Q: What does ML-r²SCAN give for TlTePbO₇ in P-1?
A: The centroid of the phonon DOS is 343 cm-1.

Q: What does ML-r2SCAN+rVV10 give for melt-quenched amorphous Y₀.₉₂H₀.₀₈ (ρ = 2.249 g/cm³) (remark: a learned potential made the glass; the potential biases the coordination)?
A: The mean coordination number (MCN) is 9.0.

Task: estimate the ML-r2SCAN+rVV10 result for C16H10I2O2 in C2/c.
Answer: magnetization M 0.000 μ_B/atom

Task: estimate the ML-r²SCAN result for RuAlAgS₄ in I-4.
Answer: maximum energy harvesting figure of merit 1.15 GPa

Task: estimate the ML-r²SCAN result for Ni5Ti3Sn2 in Cmcm.
Answer: A^U 0.68

Q: What does ML-r²SCAN give for Pt₁₆OsSc₇Sr₈ in Pmc2₁?
A: The ε2^inter(1 eV) is 38.0.

Task: estimate the ML-r2SCAN with HSE06 band edges result for Os on top of 6H-SiC(0001) (remark: this method failed a lab check).
Answer: p-type SBH 1.29 eV

Task: estimate the ML-r²SCAN result for MnFe6P4 in P-6m2.
Answer: ρ0 × λ 23.9 ×10⁻¹⁶ Ω m²